compound & symmetry & functional & elastic shear modulus [GPa] \\
\hline
Rh2SbTe2 & P63/mmc & ML-r2SCAN+rVV10 & 31 \\
triclinic iridium silicide Ir₄Si & P1̄, No. 2 & ML-r2SCAN & 123 \\
orthorhombic BaCdSiSe₄ & I222, No. 23 & ML-r2SCAN+rVV10 & 16 \\
Fr2NaMoF6 & Fm-3m & ML-r2SCAN+U+rVV10 & 23 \\
ScBC & P4122 & ML-r2SCAN+rVV10 & 129 \\
CrNi24Mo3Ir10Ru & R3 & ML-r2SCAN & 112 \\
Al5Pt2Cu3In3Sn2 & C2 & ML-r2SCAN+rVV10 & 50 \\
LaSnSi & Cmcm & ML-r2SCAN & 38 \\